Calculated results with some random noise added

Calculations on the W_Hf-V_O complex in monoclinic HfO2 (P21/c) with approximate HSE06 yield an energy gain upon W_Hf(+1) + v_O(+2) → W_Hf–v_O(+3) of 0.05 eV.